Estimated by a model fitted to DFT

monoclinic HfO2, complex formed by an As-for-Hf substitution and an Y-for-Hf substitution
functional: ML-predicted HSE06 hybrid DFT
remark: shallow levels aren't counted
ε(-4/-2) − E_v: 5.07 eV

beta-Ga2O3 (C2/m), vacancy of Ga next to interstitial N
functional: estimated HSE06 hybrid DFT
remark: shallow levels aren't counted
ε(-1/0) − E_v: 2.24 eV

sapphire (Al2O3), complex formed by a Ge-for-Al substitution and a W-for-Al substitution
functional: surrogate HSE06 hybrid DFT
remark: shallow levels aren't counted
ε(+2/+3) − E_v: 2.95 eV

3C-SiC (F-43m, No. 216), complex formed by C on the Si site and Cl in an interstitial position
functional: surrogate HSE06 hybrid DFT
remark: shallow levels aren't counted
ε(0/+1) − E_v: 2.13 eV

diamond cubic Si, complex formed by substitutional Ge and substitutional Pd
functional: ML-HSE06 hybrid DFT
remark: shallow levels aren't counted
ε(+1/+2) − E_v: 0.02 eV